Ga3AlN4 in Pmn21 (temperature: 300) was studied in ML-r²SCAN, where its mean lattice thermal conductivity with one isotope of each element at 300 K by the Boltzmann equation in r2SCAN equals 139 W/(m K).
CdCrO4 in Cmcm, no. 63 (at T = 300 K) was studied in ML-r²SCAN, where its isotopically pure lattice thermal conductivity equals 4 W/(m K).
Within ML-r2SCAN+rVV10, SnSeO in P-3m1, no. 164 (temperature: 300) is found to have a mean lattice thermal conductivity with one isotope of each element at 300 K by the Boltzmann equation in r2SCAN of 12 W/(m K).
Within ML-r2SCAN+rVV10, KLiSnBi4Te8 in P-1, no. 2 (temperature: 300) is found to have a mean lattice thermal conductivity with one isotope of each element at 300 K by the Boltzmann equation in r2SCAN of 0.6 W/(m K).